The ML-estimated a-axis length of V0.7Mo0.3B2 [P6_3/mmc] equals 3.29 ångströms.

The ML-estimated a-axis length of CsHgAs [P63/mmc] equals 4.58 ångströms.